ML-r2SCAN+rVV10 predicts that the (100) surface of F7GaNi (P2_1/c, No. 14) has an ionization potential of 9.66 eV.

ML-r²SCAN gives the (11-20) surface of Ca3In (P63/mmc) a surface energy of 0.61 J/m².

ML-r2SCAN+rVV10 predicts that Pnma TiSi(110) on I-42d CuGaS2(110) (remark: this method failed a lab check) has a work of separation of 1.46 J/m².

ML-HSE predicts that Co_Mg in FMg2N (I4_1/amd, No. 141) (remark: further charges may be stable) has a transition level above valence band (+1/0) of 1.02 eV.

ML-r2SCAN+rVV10 gives Os(0001) on S-terminated Ti2SC(0001) (remark: this method failed a lab check) a work of separation of 2.41 J/m².

ML-r2SCAN+rVV10 gives the (211) surface of HRbS (I4/m, No. 87) (from the bulk band edges) an ionization potential of 4.75 eV.

ML-r²SCAN gives the Er–6H-SiC(0001) interface an interface energy of 0.65 J/m².

ML-r2SCAN with HSE06 band edges gives the ScRu–ZnO(000-1) interface (remark: this method failed a lab check) an electron barrier of -0.09 eV.

ML-r²SCAN gives a neutral Co vacancy in MnCoAl2 (Cmcm) (Co-rich) a formation energy of 1.30 eV.

ML-RPBE predicts that the (30-2) surface of ordered TaTe1.5Se0.5 (Cm, No. 8) has an adsorption energy of OH by RPBE of -0.07 eV.

ML-r²SCAN gives the (331) surface of COs6Ta2 (Fm-3m, No. 225) a surface energy of 3.28 J/m².

ML-r²SCAN predicts that AlHfRh5Sr4Zn5 (P4/mmm, No. 123) has a bulk modulus of 58 GPa.

ML-r2SCAN+rVV10 predicts that monolayer BiOI on CoSi2(111) has a unrelaxed work of separation of 0.28 J/m².

ML-r²SCAN predicts that AuCrSn4 (P4/mcc, No. 124) has a shear modulus of 22.0 GPa.

ML-r²SCAN predicts that CaFe4O12Rh3 (Pm, No. 6) has a shear modulus of 82 GPa.

ML-r²SCAN predicts that Cu2YBSe4 (I-4) (at 300 K) has an isotopically pure lattice thermal conductivity of 0.87 W/(m K).

ML-HSE06 + spin-orbit coupling predicts that the Al0.625Ga0.375As/In0.8125Al0.1875P interface grown on InP(001) (remark: this method failed a lab check) has an electron barrier from the first layer into the second of -0.19 eV.

ML-r2SCAN+rVV10 predicts that amorphous Ta83Zr17 oxide (remark: a learned potential made the glass) has a density of 7.27 g/cm³.

an ML model of a dielectric-dependent hybrid + spin-orbit coupling gives the BaSn0.25Ti0.75O3/Ba0.5Sr0.5TiO3 interface grown on PrLuO3(001) (remark: this method failed a lab check) an electron barrier from the first layer into the second of 0.02 eV.

ML-r2SCAN+rVV10 with HSE06 band edges predicts that Pd(001) on Al-ended LiAlO2(101) (γ-LiAlO2 structure) has an electron barrier of 3.73 eV.

ML-r²SCAN predicts that Al2CaGa2 (P4/mmm, No. 123) has an estimated band gap of 0.00 eV.

ML-r2SCAN+rVV10 gives Er2HfS5 (Pbam, No. 55) a mean electron effective mass of 0.53 electron masses.

ML-DD-RSH-CAM gives V on Ga's site in GaVO4 (I41/a) (remark: further charges may be stable) a transition level above valence band (+1/0) of 2.31 eV.

ML-r²SCAN predicts that NaSeTl (Pnma, No. 62) has an electronic permittivity by r2SCAN of 7.70.